Formula & Theory & Remark & n-type Schottky barrier [eV] \\
\hline
AuSn4 (010) (Ccce)/AgSbF6 (100) (Ia-3) contact & ML-r²SCAN+rVV10 with HSE06 band edges & this method failed a lab check & 0.67 \\